Surrogate-model predictions

* wurtzite AlN (space group P63mc), As on N's site next to interstitial N: ML-estimated DFT-HSE06 (remark: shallow levels aren't counted) (0/1+) charge transition level above the VBM 2.39 eV